Machine-learning estimates, not calculations

formula & symmetry & system & theory & remark & transition level above valence band (+3/+2) [eV] \\
\hline
o-HfO2 & Pca21 & Hf–Fe complex (Hf_i–Fe_Hf) & ML-HSE & shallow levels aren't counted & 1.94 \\